Machine-learning estimates, not calculations

Fm-3m CdF2(111) on F-43m BeSe(111)A
functional: ML-r²SCAN+rVV10
work per unit area to separate the interface into two free surfaces: 1.46 J/m2

Mn2Au(110) grown on Co2FeAl(110)
functional: ML-r²SCAN+rVV10
work per unit area to separate the interface into two free surfaces: 3.34 J/m2

P-3m1 TiTe2(0001) on Fd-3m LaPt2(100)
functional: ML-r²SCAN+rVV10
work per unit area to separate the interface into two free surfaces: 1.39 J/m2

Th(111) grown on MoO3(100)
functional: ML-r²SCAN+rVV10
remark: this method failed a lab check: work of separation
work per unit area to separate the interface into two free surfaces: 5.14 J/m2

P63/mmc Ti3Al(10-10) on P63/mmc SrAgP(0001)
functional: ML-r²SCAN+rVV10
remark: this method failed a lab check: work of separation
work per unit area to separate the interface into two free surfaces: 2.39 J/m2

CaP(10-10) grown on MnF2(101)
functional: ML-r²SCAN+rVV10
work per unit area to separate the interface into two free surfaces: 1.46 J/m2

LuMg(100) grown on RbTbS2(10-14)
functional: ML-r²SCAN+rVV10
remark: this method failed a lab check: work of separation
work per unit area to separate the interface into two free surfaces: 1.35 J/m2

NbO(100) grown on NbRuSb(110)
functional: ML-r²SCAN+rVV10
remark: this method failed a lab check: work of separation
work per unit area to separate the interface into two free surfaces: 3.23 J/m2

CuPd(110) on Y2Si2O7(111) (thortveitite structure)
functional: ML-r²SCAN+rVV10
remark: this method failed a lab check: a work of adhesion's change between two substrates
reversible work per unit area to separate the interface into two free surfaces: 0.9 J/m2

CaS(100) grown on Ba4As2O(001)
functional: ML-r²SCAN+rVV10
work per unit area to separate the interface into two free surfaces: 0.49 J/m2

CuZn(110)–ZnF2(100) (rutile type) interface
functional: ML-r²SCAN+rVV10
remark: this method has passed no lab check, and failed one on pairs that react
reversible work per unit area to separate the interface into two free surfaces: 0.39 J/m2

BaSnF6(10-10) grown on ferroelectric orthorhombic ZrO2(100)
functional: ML-r²SCAN+rVV10
work per unit area to separate the interface into two free surfaces: 1.24 J/m2

BP(110) grown on K2UO4(001)
functional: ML-r²SCAN+rVV10
work per unit area to separate the interface into two free surfaces: 0.41 J/m2

K(110)–PtSi(011) (MnP type) interface
functional: ML-r²SCAN+rVV10
remark: this method has passed no lab check, and failed one on pairs that react
reversible work per unit area to separate the interface into two free surfaces: 1.44 J/m2

Sc(0001)–ZrO2(101) (tetragonal zirconia structure) interface
functional: ML-r²SCAN+rVV10
remark: this method failed a lab check: a work of adhesion's change between two substrates
reversible work per unit area to separate the interface into two free surfaces: 2.3 J/m2

Nb(110) grown on Bi4Si3O12(110)
functional: ML-r²SCAN+rVV10
remark: this method failed a lab check: work of separation
work per unit area to separate the interface into two free surfaces: 2.72 J/m2